Properties predicted by machine learning for known or invented materials (not first-principles results):

Calculations on Al/N site exchange in cubic aluminum nitride in F-43m (charge: 0) with ML-r2SCAN yield a ΔE for site exchange of a nearby atom pair of 14.4 eV.

With ML-r2SCAN, we obtain for Rh/Mg site exchange in hexagonal Mg1 Rh1 Se1 in P-62m (charge: 0) a ΔE for site exchange of a nearby atom pair of 1.6 eV.

Calculations on Mn/Ga site exchange in tetragonal Ga2 Mn1 in I4/mcm (charge: 0) with ML-r2SCAN yield a ΔE for site exchange of a nearby atom pair of 1.4 eV.

Calculations on Si/Ti site exchange in hexagonal titanium disilicide in P6_222 (charge: 0) with ML-r2SCAN yield a ΔE for site exchange of a nearby atom pair of 3.8 eV.